# Neural-network predictions for known or invented materials

Calculations on Cmcm ZrSi2(010) on Pn-3m SiC2N4(100) with ML-r2SCAN+rVV10 (remark: this method failed a lab check) yield a work of separation of 1.68 J/m². Calculations on Cmcm ScSi(010) on a Pm-3m PrHg(100) substrate with ML-r2SCAN+rVV10 (remark: this method failed a lab check) yield a work of separation of 1.90 J/m². With ML-r2SCAN+rVV10, we obtain for Pa-3 MgSe2(100) on Pm-3m Fe4N(100) (remark: this method failed a lab check) a work of separation of 2.55 J/m². Calculations on Amm2 KNbO3(010) on a F-43m GaP(110) substrate with ML-r2SCAN+rVV10 (remark: this method failed a lab check) yield a work of separation of 1.09 J/m². Calculations on Fm-3m TaC(100) on a C2/m NiPS3(001) substrate with ML-r2SCAN+rVV10 (remark: this method failed a lab check) yield a work of separation of 0.71 J/m². With ML-r2SCAN+rVV10, we obtain for Fm-3m CaS(100) on Pm-3m HoMg(100) (remark: this method failed a lab check) a work of separation of 1.18 J/m². Calculations on P213 PtAl(100) on Pnma NiSi(011) with ML-r2SCAN+rVV10 (remark: this method failed a lab check) yield a work of separation of 2.74 J/m². With ML-r2SCAN+rVV10, we obtain for P-6m2 WC(10-10) on a F-43m BN(110) substrate, fit 3 (remark: this method failed a lab check) a work of separation of 1.82 J/m². Calculations on P63mc BeO(10-10) on a P42/mnm Bi2MgO6(110) substrate with ML-r2SCAN+rVV10 (remark: this method failed a lab check) yield a work of separation of 1.25 J/m². Calculations on Im-3 IrP3(100) on a Pm-3m BaZrO3(100) substrate with ML-r2SCAN+rVV10 (remark: this method failed a lab check) yield a work of separation of 1.13 J/m². With ML-r2SCAN+rVV10, we obtain for P4/mmm SrNb4O6(001) on a Fm-3m Pd(111) substrate, fit 2 (remark: this method failed a lab check) a work of separation of 2.12 J/m². With ML-r2SCAN+rVV10, we obtain for Fd-3m CoCr2O4(100) on a P63/mmc Ti2AlN(0001) substrate, fit 2 (remark: this method failed a lab check) a work of separation of 4.60 J/m².